# Values estimated by a neural network for known or invented materials (not calculations)

ML-HSE predicts that C on O's site in BPO4 (space group I-4) (remark: further charges may be stable) has an E(0/+1) - E_VBM of 3.07 eV. ML-HSE gives In_Sn in tetragonal ordered Sn0.5Ge0.5O2 (space group I41md) (remark: further charges may be stable) an E(0/+1) - E_VBM of 0.01 eV. ML-HSE predicts that Ni_Li in tetragonal Li4UO5 (space group I4/m) (remark: further charges may be stable) has an E(0/+1) - E_VBM of 2.79 eV. ML-DD-RSH-CAM gives Be on Se's site in MgBeSe2 (space group R3m) (remark: further charges may be stable) an E(0/+1) - E_VBM of 2.62 eV. ML-r²SCAN with HSE06 band edges gives Mg_Ti in orthorhombic TlMgTiS3 (space group Pnma) (remark: further charges may be stable) an E(0/+1) - E_VBM of 0.48 eV. ML-r²SCAN with HSE06 band edges gives Cl_O in tetragonal Sc2CrO6 (space group P42/mnm) (remark: further charges may be stable) an E(0/+1) - E_VBM of 1.30 eV. ML-r²SCAN+rVV10 with HSE06 band edges gives Ag_Se in monoclinic RbBSe3 (space group P21/c) (remark: further charges may be stable) an E(0/+1) - E_VBM of 0.78 eV. ML-HSE predicts that Si_Al in monoclinic Sr3Bi2Al2O3 (space group P21) (remark: further charges may be stable) has an E(0/+1) - E_VBM of 1.42 eV. ML-DD-RSH-CAM gives V_O in hexagonal Ba3(BO3)P (space group P63/mmc) (remark: further charges may be stable) an E(0/+1) - E_VBM of 1.22 eV. ML-HSE predicts that interstitial Al in RbAlSe2 (space group Cm) (remark: further charges may be stable) has an E(0/+1) - E_VBM of 2.46 eV. ML-HSE gives Sn on Cd's site in CdGeP2 (space group I-42d) (remark: further charges may be stable) an E(0/+1) - E_VBM of 1.34 eV. ML-HSE predicts that Ag_Zn in tetragonal AgZn2AlSe4 (space group I-42m) (remark: further charges may be stable) has an E(0/+1) - E_VBM of 0.01 eV. ML-HSE gives Ce_Zr in triclinic Mg4ZrN4 (space group P-1) (remark: further charges may be stable) an E(0/+1) - E_VBM of 0.51 eV. ML-r²SCAN+rVV10 with HSE06 band edges gives Al_Mg in tetragonal ordered Mg0.5Cd0.5Se (space group P-4m2) (remark: further charges may be stable) an E(0/+1) - E_VBM of 2.47 eV. ML-HSE predicts that S_V in monoclinic CsPbVS4 (space group P21/m) (remark: further charges may be stable) has an E(0/+1) - E_VBM of 1.08 eV. ML-r²SCAN with HSE06 band edges gives Ta_Zn in triclinic ZnTaO3F (space group P-1) (remark: further charges may be stable) an E(0/+1) - E_VBM of 4.67 eV. ML-HSE gives N_i in orthorhombic LiAl2N3 (space group Cmc21) (remark: further charges may be stable) an E(0/+1) - E_VBM of 1.61 eV. ML-HSE gives S_i in tetragonal PtTiS4 (space group P4122) (remark: further charges may be stable) an E(0/+1) - E_VBM of 0.51 eV. ML-HSE gives H_i in tetragonal CdMoGeO6 (space group P-421m) (remark: further charges may be stable) an E(0/+1) - E_VBM of 2.62 eV. ML-r²SCAN+rVV10 with HSE06 band edges gives I_Te in orthorhombic TlAgTe (space group Pnma) (remark: further charges may be stable) an E(0/+1) - E_VBM of 1.08 eV. ML-r²SCAN with HSE06 band edges predicts that Sm_Ca in monoclinic CaInF5 (space group C2/c) (remark: further charges may be stable; 4f levels left out) has an E(0/+1) - E_VBM of 5.82 eV. ML-r²SCAN+rVV10 with HSE06 band edges gives Te_Cd in tetragonal ordered Mg0.5Cd0.5Te (space group P-4m2) (remark: further charges may be stable) an E(0/+1) - E_VBM of 0.65 eV. ML-r²SCAN+rVV10 with HSE06 band edges gives Zr_Tm in bixbyite-type Tm2S3 (remark: further charges may be stable; 4f levels left out) an E(0/+1) - E_VBM of 2.48 eV. ML-r²SCAN+rVV10 with HSE06 band edges gives Br on Se's site in ScSiSe3 (space group R-3) (remark: further charges may be stable) an E(0/+1) - E_VBM of 1.92 eV.